Estimated by a model fitted to DFT

wurtzite AlN, Nb_Al substitution beside carbon in place of one nitrogen atom by estimated HSE06 → binding energy associated with C_N(-1) + Nb_Al(+2) → C_N–Nb_Al(+1) 2.03 eV
ZnS in F-43m, Co interstitial in the +1 charge state, zinc-blende by estimated r2SCAN → migration barrier 0.53 eV
argutite (GeO2), La_Ge-Mg_Ge complex by ML-predicted HSE06 → binding energy (positive if they attract) (between neutral defects) 1.73 eV
h-BN in P63/mmc, nearest-neighbour configuration of the Be-on-B substitution and P substituting for N by ML-HSE06 → association energy for Be_B(-1) + P_N(0) → Be_B–P_N(-1) -0.09 eV
monoclinic HfO2 in P21/c, interstitial Mn next to interstitial vanadium (V, which isn't a vacancy) by ML-predicted hybrid DFT (HSE06) (remark: shallow levels aren't counted) → (+1/0) defect level above the top of the valence band 3.91 eV
crystalline InGaZnO4, with Ga and Zn ordered in rows, Fe_In-Ge_Ga pair by surrogate HSE06 (remark: shallow levels aren't counted) → transition level for +1/0 relative to the VBM 2.24 eV
HfZrO4 in Pc, O vacancy and Sr occupying one Zr site on neighbouring sites, an ordered alloy by ML-HSE06 → energy gain upon Sr_Zr(-2) + v_O(+2) → Sr_Zr–v_O(0) 1.77 eV
ZnO in P63mc, P migration by the vacancy mechanism, wurtzite, on Zn's site, paired with a vacancy of Zn, charge -1 by surrogate r2SCAN → kinetic barrier to long-range diffusion 2.4 eV
4H-SiC, mobile interstitial Ru carrying total charge +1 by estimated r2SCAN → migration barrier 2.29 eV
HfSiO4 in I41/amd, Sr_Si-V_Hf complex by ML-predicted HSE06 (remark: shallow levels aren't counted) → ε(+1/0) referenced to the valence band edge 1.14 eV
cubic BAs, complex of substitutional C on the As sublattice and a Zn atom occupying a B site by estimated HSE06 → Fermi-level-dependent binding energy at the conduction band's bottom -0.09 eV
GaN in P63mc, interstitial Ge diffusion, wurtzite, charge 0 by ML-estimated HSE06 → migration enthalpy 1.25 eV
fluorite CaF2, -3 state of N on interstitial sites by ML-HSE06 → migration barrier 1.64 eV
hexagonal La2O3, first-neighbour pair formed by an extra Na atom between lattice sites and Fe occupying one La site by ML-predicted HSE06 (remark: shallow levels aren't counted) → thermodynamic charge transition level (0/-1) from the valence band 4.5 eV
anatase TiO2, N at an interstitial site adjacent to N occupying one O site by surrogate HSE06 (remark: shallow levels aren't counted) → transition level above valence band (0/-2) 2.83 eV
SiGe, ordered as zinc blende (the real alloy is random), aluminum on the germanium site next to a silicon interstitial by ML-HSE06 → binding energy for all-neutral constituents 1.32 eV
rock-salt MgO, Sc on Mg's site next to interstitial Be by ML-HSE06 → fixed-charge binding energy for Sc_Mg(0) + Be_i(0) + e⁻ → Sc_Mg–Be_i(-1) 0.75 eV
WS2, mobile interstitial Ge in charge state +2, bulk 2H by surrogate r2SCAN → migration barrier 1.25 eV
SnO2 in P42/mnm, In on interstitial sites in the +1 charge state, rutile by surrogate r2SCAN → migration barrier 0.55 eV
β-Ga2O3, extra, interstitial C atom paired with a Ga interstitial by surrogate HSE06 (remark: shallow levels aren't counted) → energy of the +5/+4 transition below the conduction band bottom 2.52 eV
theta-Al2O3 in C2/m, vacancy left by a missing O atom with substitutional Y on the Al site as its nearest neighbour by ML-HSE06 → binding energy of the neutral pair 0.59 eV
CdTe in F-43m, Ti migration by the interstitial mechanism, zinc-blende, charge +4 by ML-predicted HSE06 → activation energy for migration 1.35 eV
alpha-quartz SiO2, K_i interstitial beside Sn on the Si site by estimated HSE06 → reaction energy gain for Sn_Si(0) + K_i(+1) → Sn_Si–K_i(+1) 0.22 eV
Sc2O3 in Ia-3, mobile interstitial Pt, q = +2, bixbyite by ML-r2SCAN → migration barrier 1.78 eV